Surrogate-model predictions for materials that may not exist (not first-principles results):

Q: What does ML-DFT-r2SCAN give for HgSb2 (Pna21) (T/K = 300)?
A: The kL (no isotope scattering) is 0.8 W/m·K.

Task: estimate the ML-r2SCAN+rVV10 result for Zr–La–O glass (31.4 at.% Zr, 2.4 at.% La and 66.3 at.% O) (remark: a learned potential made the glass).
Answer: Young's modulus 135 GPa

Q: What does ML-DFT-r2SCAN give for Ag2NiSnO4 (11-1) (P2/m)?
A: The Ead of H using r²SCAN is -0.4 eV.

Task: estimate the ML-DD-RSH-CAM result for a H interstitial in RhF3 (Pnma) (remark: further charges may be stable).
Answer: (+/0) charge transition level above the VBM 2.9 eV

Q: What does ML-r2SCAN+rVV10 with HSE06 band edges give for Cd(0001) bonded to HfO2(110) (polar orthorhombic hafnia type)?
A: The n-type Schottky barrier height is 2.5 eV.

Task: estimate the ML-DFT-r2SCAN result for Ac2Y4Pu3Tl3O24 (P1).
Answer: high-frequency dielectric constant ε∞ (r2SCAN) 5.3

Q: What does ML-HSE06 + SOC give for the Si/GaAs heterojunction on GaAs(001) (remark: this method failed a lab check)?
A: The barrier height for holes going from the first layer to the second layer is -0.1 eV.

Q: What does ML-DFT-HSE06 give for Rb2WBr2Cl4 (I4/mmm)?
A: The high-frequency dielectric constant ε∞ is 3.2.

Task: estimate the ML-DFT-HSE06 result for the (331) surface of ZnMnFe4O8 (F-43m) (from the bulk band edges).
Answer: ionization potential (IP) 6.1 eV

Task: estimate the ML-r2SCAN+U result for Sr2Ni(BO3)2 (C2/m).
Answer: electron effective mass 12 m0

Task: estimate the ML-r2SCAN+rVV10 with HSE06 band edges result for Fdd2 Sr3As4(110) on I41/amd HfSiO4(101), fit 2.
Answer: barrier height for holes going from the film to the substrate 3.8 eV

Q: What does ML-DFT-r2SCAN give for Te–Zr–O–N glass (24.2 at.% Te, 10.4 at.% Zr, 58.3 at.% O and 7.2 at.% N) (remark: a learned potential made the glass)?
A: The zero-frequency dielectric constant is 19.

Task: estimate the ML-r2SCAN+D4 result for CrO3 (001) (P21/m).
Answer: ionization potential (IP) 8.9 eV

Q: What does ML-r2SCAN+rVV10 give for In3SbS4 (P21/m) (at 300 K)?
A: The kL (no isotope scattering) is 1.5 W/m·K.

Q: What does ML-DFT-r2SCAN give for Si–W–Ti–O glass (14.6 at.% Si, 8.8 at.% W, 7 at.% Ti and 69.6 at.% O) (remark: a learned potential made the glass)?
A: The zero-frequency dielectric constant is 7.4.

Task: estimate the ML-r2SCAN+rVV10 with HSE06 band edges result for Mo(110) bonded to rock salt-type KCl(001).
Answer: n-type Schottky barrier height 2.0 eV

Task: estimate the ML-r2SCAN+D3 result for GeSbS glass (atomic ratio Ge:Sb:S = 43:11:46) (remark: a learned potential made the glass).
Answer: predicted electronic gap not counting tail states 1.5 eV

Task: estimate the ML-DFT-r2SCAN result for Tl2Ba2Sn2Mg3Ge4Se16 (I-42d) (temperature: 300).
Answer: directionally averaged lattice thermal conductivity κl at 300 K for a monoisotopic composition (Peierls–Boltzmann equation, r2SCAN) 0.30 W/m·K

Q: What does ML-DFT-r2SCAN give for BaNd2CdS5 (I4/mcm) (T/K = 300)?
A: The kL (no isotope scattering) is 1.1 W/m·K.

Q: What does ML-r2SCAN+rVV10 with HSE06 band edges give for the cubic Ag(110)/orthorhombic CdP2(100) interface (remark: this method failed a lab check)?
A: The n-type Schottky barrier height is 1.1 eV.

Q: What does ML-DFT-r2SCAN give for Ba3Lu2O5Te (P4/mmm)?
A: The ε(0) is 23.

Task: estimate the ML-r2SCAN+rVV10 result for CaCd2ZnSe4 (I-4).
Answer: bulk modulus B0 51 GPa

Q: What does ML-r2SCAN, quasi-harmonic to first order give for K4In2Ag2POF13 (P-1)?
A: The average linear CTE at 300 K (r2SCAN) is 25 10⁻⁶/K.

Task: estimate the ML model of a dielectric-dependent hybrid + SOC result for the CaTi0.5Sn0.5O3/Ca0.5Ba0.5TiO3 heterojunction on BaSnO3(001) (remark: this method failed a lab check).
Answer: barrier height for holes going from the first layer to the second layer -0.6 eV

Task: estimate the ML-DFT-r2SCAN result for Mg3TiCu4 (I4/mmm).
Answer: predicted E_gap 0.0 eV

Task: estimate the ML-r2SCAN+rVV10 result for TaHSeS (R3m) (remark: without LO-TO splitting).
Answer: maximum zone-center phonon frequency (no LO-TO splitting) 1410 cm-1

Q: What does ML-DFT-r2SCAN give for Sc8Te20S39O13 (Fm-3m)?
A: The high-frequency dielectric constant ε∞ (r2SCAN) is 9.

Q: What does ML-r2SCAN+U give for RaMn2(P2O7)2 (P-1) (remark: without LO-TO splitting)?
A: The maximum zone-center phonon frequency (no LO-TO splitting) is 1251 cm-1.

Task: estimate the ML-r2SCAN+rVV10 result for C17H18ClNO (P-1).
Answer: bulk modulus B0 12 GPa

Task: estimate the ML-DFT-r2SCAN result for Zn2In3SnPd10 (Pc) (remark: without LO-TO splitting).
Answer: maximum zone-center phonon frequency (no LO-TO splitting) 212 cm-1

Task: estimate the ML-DFT-r2SCAN result for the (110) surface of Mg2AlSbP4 (I-4).
Answer: ionization potential (IP) 5.7 eV

Q: What does ML-DFT-r2SCAN give for CaCdSe2 (001) (P2/m) (from the bulk band edges)?
A: The ionization potential (IP) is 5.9 eV.